Compound & Symmetry & Theory & Predicted band gap [eV] \\
\hline
YZn6Ga6 & Immm & ML-r²SCAN & 0.00 \\
C10H10Cd2N4O10 & P2_1/c, no. 14 & ML-r²SCAN+rVV10 & 3.63 \\
Au1 Cs1 Hf1 Te3 & P2_1/c, no. 14 & ML-r²SCAN & 0.38 \\
Ga1 Lu1 N12 Si6 Sr4 & C222_1, no. 20 & ML-r²SCAN & 2.24 \\